Surrogate-model predictions

PtAl(111)/VB(111) junction by ML-r2SCAN+rVV10 → work of separation 3.68 J/m²
VN(100)/TiSi2(001) (Fddd) junction by ML-r2SCAN+rVV10 → work of separation 2.11 J/m²
P63/mmc Zn(0001) on Pm-3m HoHg(100) by ML-r2SCAN+rVV10 → work of separation 2.19 J/m²
Cr5B3(101)/Ta2C(01-11) junction by ML-r2SCAN+rVV10 → work of separation 5.16 J/m²